film of Fe(110) on N-terminated Ti$_3$AlN(001) (antiperovskite type); ML-r2SCAN+rVV10 (remark: this method failed a lab check); work of separation W$_{sep}$: 3.49 J/m²
Ir(111) on LaB6(111) (calcium hexaboride structure); ML-r2SCAN+rVV10 (remark: this method failed a lab check); work of separation W$_{sep}$: 3.07 J/m²
Pt3Sn(111) on La2SiO5(100) (X1 oxyorthosilicate structure); ML-r2SCAN+rVV10 (remark: this method failed a lab check); work of separation W$_{sep}$: 1.08 J/m²
film of Pt$_3$Sn(111) on Ti$_2$N(111) (anti-rutile type); ML-r2SCAN+rVV10 (remark: this method failed a lab check); work of separation W$_{sep}$: 3.42 J/m²
film of CuPd(110) on VN(110) (rock salt type); ML-r2SCAN+rVV10 (remark: this method failed a lab check); work of separation W$_{sep}$: 3.11 J/m²
film of Sr(111) on TaB(111) (CrB type); ML-r2SCAN+rVV10 (remark: this method failed a lab check); work of separation W$_{sep}$: 2.01 J/m²
film of Cr(110) on LaB$_6$(111) (calcium hexaboride type); ML-r2SCAN+rVV10 (remark: this method failed a lab check); work of separation W$_{sep}$: 2.96 J/m²
film of Na(110) on LaOBr(001) (matlockite type); ML-r2SCAN+rVV10 (remark: this method failed a lab check); work of separation W$_{sep}$: 0.20 J/m²
film of Pb(001) on Hf-terminated SrHfO$_3$(101) (orthorhombic perovskite type); ML-r2SCAN+rVV10 (remark: this method failed a lab check); work of separation W$_{sep}$: 0.58 J/m²
film of Al(001) on MoB$_2$(10$\bar{1}$4) (rhombohedral MoB$_2$ type); ML-r2SCAN+rVV10 (remark: this method failed a lab check); work of separation W$_{sep}$: 2.85 J/m²
film of Y(0001) on Ti$_2$N(111) (anti-rutile type); ML-r2SCAN+rVV10 (remark: this method failed a lab check); work of separation W$_{sep}$: 2.52 J/m²
film of TiAl(101) on Ni$_2$Si(101) (Co2Si type); ML-r2SCAN+rVV10 (remark: this method failed a lab check); work of separation W$_{sep}$: 3.95 J/m²
CoAl(110) on W-ended WC(0001) (tungsten carbide structure); ML-r2SCAN+rVV10 (remark: this method failed a lab check); work of separation W$_{sep}$: 4.87 J/m²
film of Ti(0001) on CoSi$_2$(111) (fluorite type); ML-r2SCAN+rVV10 (remark: this method failed a lab check); work of separation W$_{sep}$: 4.63 J/m²
film of Re(0001) on Ti$_2$N(101) (anti-rutile type); ML-r2SCAN+rVV10 (remark: this method failed a lab check); work of separation W$_{sep}$: 3.71 J/m²
Ru(0001) on W2B(101) (CuAl2 structure); ML-r2SCAN+rVV10 (remark: this method failed a lab check); work of separation W$_{sep}$: 5.51 J/m²